crystal	space group	system	theory	frequency below which phonons contribute 90% of κL [cm⁻¹]
GeAsP	Pm	at 300 K	ML-r2SCAN+rVV10	115